C14H12Br2Se2 (C2/c) was studied in ML-r2SCAN+rVV10, where its distance to the next valence band equals 0.001 eV.

Within ML-r2SCAN, BiZnO2I (P4mm) is found to have a distance to the next valence band of 0.211 eV.

Within ML-r2SCAN+rVV10, Ag2H32CS7N12F18 (Cc) is found to have a distance to the next valence band of 0.021 eV.

ScAlTe3 (Cmc21) was studied in ML-r2SCAN+rVV10, where its distance to the next valence band equals 0.093 eV.

Within ML-r2SCAN, LiSrIrH6 (F-43m) is found to have a distance to the next valence band of 0.000 eV.

Within ML-r2SCAN+rVV10, K6Li5TiNb3Se15 (P2/c) is found to have a distance to the next valence band of 0.003 eV.

Sr2Ga2O5 (C2/m) was studied in ML-r2SCAN, where its distance to the next valence band equals 0.181 eV.

Within ML-r2SCAN+rVV10, MgHgTe2 (Pmn21) is found to have a distance to the next valence band of 0.006 eV.